## Ga4AsP3 [P-43m], Co-on-Ga substitution (Co_Ga)
ML-DD-RSH-CAM results
remark: further charges may be stable
transition level above valence band (0/-1): 0.2 eV

## C4H10Cl3N2O2U [P-1], P-on-C substitution (P_C)
ML-DD-RSH-CAM results
remark: further charges may be stable
transition level above valence band (0/-1): 4.1 eV

## silicon disulfide (SiS2) [I-42d], F-on-S substitution (F_S)
ML-DD-RSH-CAM results
remark: further charges may be stable
transition level above valence band (0/-1): 3.4 eV

## InGaAlSb3 [Imm2], Ag-on-In substitution (Ag_In)
ML-DD-RSH-CAM results
remark: further charges may be stable
transition level above valence band (0/-1): 0.0 eV

## calcium zirconium oxide (CaZrO3) [Pnma], La-on-Zr substitution (La_Zr)
ML-hybrid DFT (HSE06) results
remark: further charges may be stable
transition level above valence band (0/-1): 0.8 eV

## Zn4TeSe3 [R3m], Li-on-Zn substitution (Li_Zn)
ML-DD-RSH-CAM results
remark: further charges may be stable
transition level above valence band (0/-1): 0.1 eV

## BaNiO2 [Cmcm], N-on-O substitution (N_O)
ML-r2SCAN with HSE06 band edges results
remark: further charges may be stable
transition level above valence band (0/-1): 1.5 eV

## GaAl2Sb3 [Cc], Zn-on-Ga substitution (Zn_Ga)
ML-r2SCAN+rVV10 with HSE06 band edges results
remark: further charges may be stable
transition level above valence band (0/-1): 0.0 eV

## Na2HgO2 [I4/mmm], N-on-O substitution (N_O)
ML-r2SCAN with HSE06 band edges results
remark: further charges may be stable
transition level above valence band (0/-1): 2.5 eV

## AgCd2AlS4 [I-42m], Co-on-Al substitution (Co_Al)
ML-hybrid DFT (HSE06) results
remark: further charges may be stable
transition level above valence band (0/-1): 0.8 eV

## zinc-blende magnesium telluride, P-on-Te substitution (P_Te)
ML-r2SCAN+rVV10 with HSE06 band edges results
remark: further charges may be stable
transition level above valence band (0/-1): 0.9 eV

## aluminum nitride (AlN) [P4_2/mnm], Mg-on-Al substitution (Mg_Al)
ML-DD-RSH-CAM results
remark: further charges may be stable
transition level above valence band (0/-1): 1.6 eV